Rough figures, taken from calculations and perturbed at random.

For B substituting for Si in atomic layer 1 of the interface between amorphous Hf₀.₅₀Si₀.₅₀ and Si (site 2, coordinated by 1 Hf and 3 Si, sample 4), approximate HSE06 + spin-orbit coupling gives the segregation energy with respect to a bulk site as about -0.37 eV.
Property: segregation energy with respect to a bulk site; system: the Al_Ge defect with 5 Ti, 1 Ge and 3 Si neighbours in amorphous Ti₀.₅₀(Si,Ge)0.50 at its contact with the Si₀.₅Ge₀.₅ substrate (site 17, wide sample 3); approximate r2SCAN (Ansatz, on VASP's structure, k points: 3) value: -0.51 eV.
Next is C in a void of the film (site 1, with no as neighbours) at a contact of amorphous Ti0.50Si0.50 on Si, sample 12, where approximate HSE06 + spin-orbit coupling puts the segregation energy with respect to a bulk site at -0.6 eV.
The predicted segregation energy with respect to a bulk site for Sb replacing Si in atomic plane 2 of the interface between amorphous Ti₀.₅₀Si₀.₅₀ and Si (site 7, coordinated to 2 Ti and 4 Si, wide sample 1), using approximate HSE06 + spin-orbit coupling, is about -0.70 eV.
